Calculated results with some random noise added

Compound; Symmetry; System; Functional; Remark; E(+/2+) - E_VBM [eV]
monoclinic hafnium dioxide; P21/c; Li interstitial complexed with Hf-site Sr (Li_i–Sr_Hf); approximate DFT-HSE06; "the host may rearrange around Sr_Hf–Li_i(+2); a lower state of Sr_Hf–Li_i(+2) may be missing; the host may rearrange around Sr_Hf–Li_i(+1)"; 0.6